Estimates, from a fitted model

For each compound: ML-estimated elastic constant C13 [GPa]; ML-estimated heat of formation [eV/atom]; ML-estimated Debye temperature [K]; ML-estimated modulus of elasticity [gigapascals]
ErMn intermetallic = 37.5 -0.06 233 82
SbBO3 = 20.0 -2.0 311 56
Bi₁₀Se₃Te₂ = 31.8 -0.16 151 48.3
Al₂P₂SO₁₀ = 22.5 -2.6 484 70
TlSmS2 = 30.8 -1.7 206 64
hafnium zirconium boride (Hf₀.₂Zr₀.₈B₁.₉₇) = 118 -1.1 850 518
iron neodymium silicide (Fe₂NdSi₂) = 75 -0.58 416 182
Re₀.₉₆Pt₀.₀₄ intermetallic = 211 -0.08 412 463
GdMg₂In₃ intermetallic = 36.3 -0.37 226 71
CaSn₂ intermetallic = 24.6 -0.51 230 56
Mn₀.₉₈Mg₀.₀₁Sr₀.₀₁C₀.₅Tc₀.₅O₃ = 91 -1.8 419 109
lithium aluminum fluoride (LiAlF₄) = 54 -3.7 602 117
NiAs₂Se₄ = 18.6 -0.23 195 46.1
FeN₀.₉₉O₀.₀₁ (P6₃mc, No. 186) = 137 -0.22 506 171
iron chromium nitride (Fe₀.₂Cr₀.₈N) = 140 -0.64 683 362
barium ruthenium tungsten sulfide (BaRuWS₆) (P312, No. 149) = 26.4 -0.9 220 52
Ba₃N₀.₉₂₁₂Br₀.₀₁₈₈O₀.₀₄Bi = 9.2 -1.0 151 41.2
P₂Sr₀.₈₅Ba₀.₁₅S₆ = 19.6 -0.9 241 32.8